# ML estimates for materials that may not exist

We ran ML-r2SCAN+rVV10 on the (111) surface of K2ZrTeS2 (Cmcm) and found that its ionization energy is 4.52 eV. We ran ML-r2SCAN meta-GGA on the LuScAl2O6(201) surface (P2_1/m) and found that its ionization energy is 6.63 eV. When the SrCd3Sb8Ge2I16(0001) surface (P-3m1) is calculated with ML-r2SCAN+rVV10, the ionization energy is 5.15 eV. We ran ML-r2SCAN meta-GGA on the YScIn4N6(101) surface (Pnma) and found that its ionization energy is 4.56 eV. We ran ML-r2SCAN meta-GGA on the H2ZrO3(001) surface (C2/m) and found that its ionization energy is 6.51 eV. We ran ML-r2SCAN meta-GGA on the CaMg7Be8S16(101) surface (P-1) and found that its ionization energy is 6.14 eV. When the (20-1) surface of Al4GeO8 (C2/m) is calculated with ML-r2SCAN+rVV10, the ionization energy is 8.58 eV. When the (0001) surface of CuSc4O7 (P6122) is calculated with ML-r2SCAN+rVV10, the ionization energy is 6.00 eV. When the CaHg(CO3)2(001) surface (Fmm2) is calculated with ML-r2SCAN meta-GGA, the ionization energy is 7.10 eV. When the GeClF3(110) surface (Cmc2_1) is calculated with ML-r2SCAN+rVV10, the ionization energy is 9.27 eV. When the NaCrTiO4(001) surface (P2_1/m) is calculated with ML-r2SCAN meta-GGA, the ionization energy is 2.10 eV. When the MgSb2S2Cl4(107) surface (I4/mmm) is calculated with ML-r2SCAN meta-GGA, the ionization energy is 6.28 eV.